Machine-learning estimates, not calculations

Q: What does ML-r2SCAN+rVV10 give for a Pt₃Si(110)/SrPd₅(0001) junction?
A: The work of separation is 3.5 J/m².

Q: What does ML-r2SCAN+rVV10 give for a Nb₄AlC₃(0001)/ditellurium pentoxide (101̄) junction (remark: this method failed a lab check: work of separation)?
A: The work of separation is 4.41 J/m².

Q: What does ML-r2SCAN+rVV10 give for a niobium digermanide (101̄1)/monoclinic zirconia(110) junction (remark: this method failed a lab check: work of separation)?
A: The work of separation is 1.23 J/m².

Q: What does ML-r2SCAN+rVV10 give for a dititanium carbide (110)/zinc telluride (110) junction (remark: this method failed a lab check: work of separation)?
A: The work of separation is 2.7 J/m².

Q: What does ML-r2SCAN+rVV10 give for P41212 Ti5Si4(100) on P4/mbm Nb3B2(100)?
A: The work of separation is 4.8 J/m².

Q: What does ML-r2SCAN+rVV10 give for Y(0001) on Sc2Si2O7(110) (thortveitite structure) (remark: this method failed a lab check: a work of adhesion's change between two substrates)?
A: The work of separation is 1.6 J/m².

Task: estimate the ML-r2SCAN+rVV10 result for C2 Ni5Ge3(100) on Fm-3m AgBr(100) (remark: this method failed a lab check: work of separation).
Answer: work of separation 1.33 J/m²

Q: What does ML-r2SCAN+rVV10 give for P4/mmm FeNi(101) on Fm-3m PbS(110) (remark: this method failed a lab check: work of separation)?
A: The work of separation is 1.66 J/m².

Task: estimate the ML-r2SCAN+rVV10 result for a hexagonal carbon(0001)/vanadium(110) junction.
Answer: work of separation 1.99 J/m²

Task: estimate the ML-r2SCAN+rVV10 result for Pnnm PtGe2(110) on Cmc21 Cs2Se3(110) (remark: this method failed a lab check: work of separation).
Answer: work of separation 0.69 J/m²

Task: estimate the ML-r2SCAN+rVV10 result for the platinum silicide (011) (MnP type)/chromium(110) interface (remark: this method has passed no lab check, and failed one on pairs that react).
Answer: work of separation 3.21 J/m²

Task: estimate the ML-r2SCAN+rVV10 result for P42/mnm MnO2(100) on Fm-3m SrS(100).
Answer: work of separation 0.97 J/m²

Task: estimate the ML-r2SCAN+rVV10 result for P-6m2 MoC(10-10) on Pm-3m BaMoO3(111).
Answer: work of separation 3.88 J/m²

Q: What does ML-r2SCAN+rVV10 give for a LuRh₂(111)/zinc metasilicate (100) junction (remark: this method failed a lab check: work of separation)?
A: The work of separation is 3.63 J/m².

Q: What does ML-r2SCAN+rVV10 give for a silver(110)/nickel nitride (0001) junction?
A: The work of separation is 2.7 J/m².

Q: What does ML-r2SCAN+rVV10 give for Im-3m Li(111) on P6/mmm ThNi2(0001)?
A: The work of separation is 2.44 J/m².